amorphous Sn62In23Mg15 oxide was studied in ML-r²SCAN+rVV10 (remark: a learned potential made the glass), where its density equals 6.31 g/cm³. Within ML-r²SCAN, the (010) Bi3GaO6 surface [Cmc21] is found to have a surface energy of 0.41 J/m2. The neutral Si vacancy (VSi) in CaCo2Si2 [I4/mmm] (Si-rich) was studied in ML-r²SCAN, where its formation energy equals 3.57 eV. Ra2SiO4 [Pnma] was studied in ML-r²SCANh, where its formation energy equals -3.17 eV/atom.